About these data: all values are estimated by a machine-learned model of the named method and are neither calculated nor measured. Some random noise has been added.

Our ML-r2SCAN estimate of the relaxed work of separation (impurity left on the energetically preferred surface) for a film of silver(111) on C-terminated tungsten carbide (0001) with N at a dose of 5.9e14 cm^-2 at the interface (remark: not checked against measurements) is 1.5 J m⁻².
The table lists the ML-r2SCAN+rVV10 relaxed interfacial work of separation for a layer of copper(001) on a substrate of ruthenium diboride (110) with 10.2 atoms/nm² of Mg sandwiched between them (remark: this method has passed no lab check, and failed one on pairs that react) as 2.8 J m⁻².
Q: What is the ML-HSE06 binding energy (positive if they attract) (between neutral defects) for an O–vacancy defect pair (O$_{i}$–Vac$_{Si}$) in alpha-quartz SiO$_2$ (P3$_2$21)? A: 4.3 eV.
We report the ML-HSE06 binding energy (neutral pair from neutral constituents, positive = bound) for a Ga_N-Mn_Si pair in N2 O1 Si2 (Cmc2_1) as 2.0 eV.
Based on ML-HSE06, the Eb (positive means attraction) for neutral pair from neutral constituents for Au in an interstitial position next to substitutional Mo in Ge is estimated at 1.1 eV.
For a system consisting of a single C interstitial at the interface between amorphous Lu0.8Nb0.2O1.7 and germanium(001) (remark: an idealized interface; a learned potential made the glass), the ML-r2SCAN segregation energy per atom (most stable interface position minus a position inside the semiconductor) is about -1.9 eV.
